Mg$_2$TaNbC$_4$ [P2/m]; ML-r2SCAN meta-GGA; product of bulk resistivity and mean free path (ρ$_{0λ}$) along the optimal axis 11.1 ×10⁻¹⁶ Ω m²
Li2Fe2Mo3WO16 [P63mc]; ML-r2SCAN+U; elastic constant C$_{12}$ 57 GPa
Mg$_2$Cu$_5$In$_5$ [C2/m]; ML-r2SCAN meta-GGA; Young's modulus 81 GPa
CsAuS$_4$ [P2$_1$/m]; ML-r2SCAN shifted to the HSE06 gap; direct optical absorption onset E$_{onset}$ at 1 μm⁻¹ 2.40 eV